Learned estimates of DFT results for materials that may not exist (not simulated directly):

## TlGdW2O8 (I-4)
ML-r²SCAN results
hole mass (along c): 6 m_e

## CaPuO3 (Pnma)
ML-r²SCAN results
hole mass (along c): 2.9 m_e

## MgNiZrO(VO4)2 (No. 62)
ML-r²SCAN+U results
hole mass (along c): 8 m_e

## mercury palladium chloride HgPdCl6 (No. 166)
ML-r²SCAN+U+rVV10 results
hole mass (along c): 3 m_e

## Sr2Ho2MgNi2Te8 (I-4)
ML-r²SCAN+rVV10 results
hole mass (along c): 1.0 m_e

## Fr2UBr5Cl (No. 107)
ML-r²SCAN+U results
hole mass (along c): 14 m_e

## TlCu2TiCl8 (P-1)
ML-r²SCAN+U+rVV10 results
hole mass (along c): 7 m_e

## bismuth gallium selenide BiGa2Se4 (No. 126)
ML-r²SCAN+rVV10 results
hole mass (along c): 1.7 m_e

## Zn5H5I2Cl3O5 (No. 62)
ML-r²SCAN+U+rVV10 results
hole mass (along c): 6 m_e

## cesium manganese bromide Cs3Mn2Br7 (No. 139)
ML-r²SCAN+U+rVV10 results
hole mass (along c): 5 m_e

## Ba6SrPb5SO20 (No. 115)
ML-r²SCAN results
hole mass (along c): 2.5 m_e

## ordered NaNbSe0.5S1.5 (No. 156)
ML-r²SCAN results
hole mass (along c): 0.7 m_e

## lead vanadium oxide Pb2V3O9 (No. 9)
ML-r²SCAN+U results
hole mass (along c): 13 m_e

## TbPS (Pnma)
ML-r²SCAN results
hole mass (along c): 4 m_e

## thallium tantalum oxide TlTa3O9 (No. 62)
ML-r²SCAN results
hole mass (along c): 4 m_e

## mercury indium oxide HgIn2O4 (No. 82)
ML-r²SCAN+rVV10 results
hole mass (along c): 5 m_e

## francium rubidium hydride FrRbH2 (No. 123)
ML-r²SCAN results
hole mass (along c): 0.6 m_e

## SrHf(NbO4)2 (No. 147)
ML-r²SCAN results
hole mass (along c): 4 m_e

## BiPSe3 (No. 148)
ML-r²SCAN+rVV10 results
hole mass (along c): 0.9 m_e

## sodium scandium fluoride NaScF4 (No. 88)
ML-r²SCAN results
hole mass (along c): 11 m_e

## Ni2OIF (No. 156)
ML-r²SCAN+rVV10 results
hole mass (along c): 8 m_e

## Cs2HfF2Br4 (No. 139)
ML-r²SCAN+rVV10 results
hole mass (along c): 1.7 m_e

## potassium vanadium iodide KVI3 (No. 185)
ML-r²SCAN+U+rVV10 results
hole mass (along c): 5 m_e

## sodium technetium silver oxide Na5Tc2Ag5O12 (No. 82)
ML-r²SCAN results
hole mass (along c): 4 m_e